According to ML-r2SCAN with HSE06 band edges, a Ni₅Ga₃ contact to 4H-SiC (0001̄) (remark: this method failed a lab check) has an electron barrier of 1.20 eV.
At the ML-r2SCAN with HSE06 band edges level, α-FeSi2 on 3C-SiC(001) (remark: this method failed a lab check) shows an electron barrier of 0.41 eV.
According to ML-r2SCAN with HSE06 band edges, V3Rh on InAs(001) (remark: this method failed a lab check) has an electron barrier of -0.30 eV.
According to ML-r2SCAN with HSE06 band edges, a Dy contact to AlN (0001) (remark: this method failed a lab check; 4f levels left out) has an electron barrier of 2.01 eV.
At the ML-r2SCAN with HSE06 band edges level, a CuS₂ contact to GaAs (001) (remark: this method failed a lab check) shows an electron barrier of 0.66 eV.
According to ML-r2SCAN with HSE06 band edges, Fe3Pt on Si(001), with segregated O (remark: this method failed a lab check) has an electron barrier of 0.60 eV.
According to ML-r2SCAN with HSE06 band edges, an IrO₂ contact to Si (110), with C segregation (remark: this method failed a lab check) has an electron barrier of 0.50 eV.
At the ML-r2SCAN with HSE06 band edges level, a Ti₃Sb contact to GaN (0001) (remark: this method failed a lab check) shows an electron barrier of 0.39 eV.
At the ML-r2SCAN with HSE06 band edges level, a Sc₅Sn₃ contact to 3C-SiC (001) (remark: this method failed a lab check) shows an electron barrier of 0.28 eV.
At the ML-r2SCAN with HSE06 band edges level, HfGa2 on GaN(10-10) (remark: this method failed a lab check) shows an electron barrier of 0.56 eV.
According to ML-r2SCAN with HSE06 band edges, a FePt contact to InAs (001) (remark: this method failed a lab check) has an electron barrier of -0.30 eV.
At the ML-r2SCAN with HSE06 band edges level, a WIr₃ contact to 6H-SiC (0001) (remark: this method failed a lab check) shows an electron barrier of 1.79 eV.
According to ML-r2SCAN with HSE06 band edges, Pt7Cu on InGaP2(001) (remark: this method failed a lab check) has an electron barrier of 0.87 eV.
At the ML-r2SCAN with HSE06 band edges level, a WNi₄ contact to 4H-SiC (0001) (remark: this method failed a lab check) shows an electron barrier of 1.52 eV.
At the ML-r2SCAN with HSE06 band edges level, a Pt₃Si contact to AlSb (001) (remark: this method failed a lab check) shows an electron barrier of 1.01 eV.
According to ML-r2SCAN with HSE06 band edges, a PtIn₂ contact to β-Ga₂O₃ (2̄01) (remark: this method failed a lab check) has an electron barrier of 0.66 eV.
According to ML-r2SCAN with HSE06 band edges, a NbO contact to diamond (111) (remark: this method failed a lab check) has an electron barrier of 4.17 eV.
According to ML-r2SCAN with HSE06 band edges, a LaZn contact to Ga₂AsSb (001) (remark: this method failed a lab check) has an electron barrier of -0.18 eV.
At the ML-r2SCAN with HSE06 band edges level, a RhTe₂ contact to diamond (110) (remark: this method failed a lab check) shows an electron barrier of 3.86 eV.
At the ML-r2SCAN with HSE06 band edges level, Nb3Ge on β-Ga2O3(100) (remark: this method failed a lab check) shows an electron barrier of 0.33 eV.
At the ML-r2SCAN with HSE06 band edges level, a LaPd₅ contact to AlGaN₂ (101̄0) (remark: this method failed a lab check) shows an electron barrier of 2.24 eV.
At the ML-r2SCAN with HSE06 band edges level, a Cu₂Sb contact to AlGaN₂ (101̄0) (remark: this method failed a lab check) shows an electron barrier of 1.97 eV.
According to ML-r2SCAN with HSE06 band edges, a Nb₃Te contact to AlN (0001) (remark: this method failed a lab check) has an electron barrier of 2.27 eV.
According to ML-r2SCAN with HSE06 band edges, a Ti₂Pd₃ contact to c-BN (001) (remark: this method failed a lab check) has an electron barrier of 3.17 eV.
At the ML-r2SCAN with HSE06 band edges level, a BaSi contact to GaN (0001̄) (remark: this method failed a lab check) shows an electron barrier of 1.29 eV.
At the ML-r2SCAN with HSE06 band edges level, a Pt₅Ga₃ contact to InGaAs₂ (001) (remark: this method failed a lab check) shows an electron barrier of 0.03 eV.
At the ML-r2SCAN with HSE06 band edges level, Mg2Au on Si(110) (remark: this method failed a lab check) shows an electron barrier of 0.61 eV.
According to ML-r2SCAN with HSE06 band edges, a LaRu₂ contact to GaN (0001) (remark: this method failed a lab check) has an electron barrier of 0.50 eV.
At the ML-r2SCAN with HSE06 band edges level, Nb3In on 3C-SiC(001) (remark: this method failed a lab check) shows an electron barrier of 0.38 eV.
According to ML-r2SCAN with HSE06 band edges, an YGa contact to GaN (0001̄) (remark: this method failed a lab check) has an electron barrier of 0.66 eV.
At the ML-r2SCAN with HSE06 band edges level, an Au₂Bi contact to c-BN (001) (remark: this method failed a lab check) shows an electron barrier of 3.22 eV.
According to ML-r2SCAN with HSE06 band edges, a W₅Si₃ contact to Si (001), with Pd segregation (remark: this method failed a lab check) has an electron barrier of 0.66 eV.